Estimates, from a fitted model

Columns: ML-estimated modulus of compression [GPa]; ML-estimated θ_D [K]; ML-estimated formation enthalpy [eV/atom]; ML-estimated Vickers hardness H_V [GPa]
ZnBrO = 27.6 200 -1.20 1.8
Tb(RhSb₃)₄ = 98 250 -0.46 5.0
iron oxide Fe₇O₃ = 135 330 -0.72 5.7
dysprosium platinum oxide Dy₂Pt₂O₇ = 217 400 -2.24 12
chromium chloride CrCl₄ = 13.1 190 -1.09 1.4
SrYbSn4As7 = 57 230 -0.49 3.7
tin barium copper telluride Sn₁.₉₈Ba₀.₀₂CuTe₃.₅ = 31.6 160 -0.23 1.4
Fe-Mn compound Fe₀.₅Mn₀.₅ = 136 450 -0.03 4.5